Rough figures, taken from calculations and perturbed at random

formula & symmetry & system & theory & remark & result \\
\hline
tetragonal tin(II) oxide & P4/nmm, No. 129 & Bᵢ migration, charge state +1 & approximate HSE & r2SCAN's barrier changed by +0.57 eV from the smaller supercell to the larger, so it may not be converged in the cell's size & Em in the (0 0 1) plane 0.99 eV \\
Ga2O3 & C2/m & Cu migration by the interstitial mechanism, β-phase, charge +1 & approximate r²SCAN & - & migration energy along [0 1 0] 0.18 eV \\
HfSiO4 & I41/amd & Pd migration by the interstitial mechanism, zircon-type, charge 0 & approximate r²SCAN & - & migration energy along [0 0 1] 0.23 eV \\
wurtzite beryllium monoxide & P6₃mc, No. 186 & Fᵢ migration, charge state +1 & approximate r²SCAN & At the highest saddle the closed shell isn't the lowest electronic state & ΔEm for 3D migration 2.26 eV \\
rhombohedral lanthanum aluminium oxide & R3̄c, No. 167 & Clᵢ migration, charge state +1 & approximate r²SCAN & - & ΔEm for 3D migration 1.26 eV \\
rutile germanium(IV) oxide & P4₂/mnm, No. 136 & migration of the C_O–V_O pair, charge state 0, unpaired electrons: 2 & approximate HSE & In HSE06 the form with 0 unpaired electrons is 0.08 eV lower, and its own barrier is 2.84 eV & ΔEm for 3D migration 3.22 eV \\
zinc-blende ZnS & F4̄3m, No. 216 & Nᵢ migration, charge state -1 & approximate HSE & - & ΔEm for 3D migration 1.71 eV \\
ordered ferroelectric hafnium zirconate & Pc, No. 7 & Asᵢ migration, charge state -1 & approximate HSE & - & migration energy along [0 0 1] 0.16 eV \\
monoclinic zirconium(IV) oxide & P2₁/c, No. 14 & migration of the S_O–V_O pair, charge state +2 & approximate HSE & - & Em in the (1 0 0) plane 2.28 eV \\